triclinic Hg4SiO4 [No. 2]
functional: an ML model of a calculation of effective masses (r2SCAN on HSE06's structure, without spin-orbit coupling)
average hole effective mass: 0.9 m_0

rhombohedral Mg7Ti4Zn3Pt2O20 [No. 148]
functional: ML-r²SCAN
effective hole mass: 6 m_0

monoclinic Ra2Ag2US6 [No. 12]
functional: ML-r2SCAN+rVV10
effective hole mass: 1.1 m_0

B14H10BrN3 [Cc]
functional: ML-r2SCAN+rVV10
effective hole mass: 11 m_0

orthorhombic Na2ZrSeS2 [No. 63]
functional: ML-r2SCAN+rVV10
effective hole mass: 0.7 m_0

orthorhombic RbScNiS3 [No. 63]
functional: ML-r2SCAN+rVV10
effective hole mass: 1.4 m_0

hexagonal Sr3PuSe8S4 [No. 178]
functional: ML-r²SCAN
effective hole mass: 2.2 m_0

monoclinic K2ZrSe2O [No. 15]
functional: ML-r2SCAN+rVV10
effective hole mass: 1.2 m_0

monoclinic AlSi29C29N [No. 8]
functional: ML-r²SCAN
effective hole mass: 0.9 m_0

tetragonal Rb2ZrTiSe2N2 [No. 81]
functional: ML-r2SCAN+rVV10
effective hole mass: 0.9 m_0

triclinic K3Nb3Ag2O10 [No. 1]
functional: ML-r²SCAN
effective hole mass: 3.1 m_0

Sr2Hf4TiMn2N10 [P-1]
functional: ML-r²SCAN
effective hole mass: 2.6 m_0

orthorhombic CuSi3Pt4C16N16 [No. 63]
functional: ML-r2SCAN+rVV10
effective hole mass: 5 m_0

orthorhombic ZrTiCr4Ge2S12 [No. 58]
functional: ML-r2SCAN+U
effective hole mass: 1.3 m_0

tetragonal K2MgCdAs2 [No. 115]
functional: ML-r²SCAN
effective hole mass: 0.7 m_0

monoclinic Mn4Nb2O9 [No. 9]
functional: ML-r2SCAN+U
effective hole mass: 10 m_0

CaCdI4 [C2/m]
functional: ML-r2SCAN+U+rVV10
effective hole mass: 1.2 m_0

Ba3P2O8 [P21/c]
functional: ML-r2SCAN+rVV10
effective hole mass: 9 m_0

LaV(PO4)2 [I-42m]
functional: ML-r2SCAN+U
effective hole mass: 10 m_0

orthorhombic HgH2SeCl2 [No. 36]
functional: ML-r2SCAN+rVV10
effective hole mass: 2.1 m_0

monoclinic CsBaCuBr4 [No. 11]
functional: ML-r2SCAN+rVV10
effective hole mass: 3.1 m_0

monoclinic Cs4BeH6 [No. 8]
functional: ML-r2SCAN+rVV10
effective hole mass: 2.1 m_0

monoclinic RbGaAs [No. 12]
functional: ML-r2SCAN+rVV10
effective hole mass: 0.6 m_0

trigonal DyCrWO6 [No. 163]
functional: ML-r2SCAN+U
effective hole mass: 6 m_0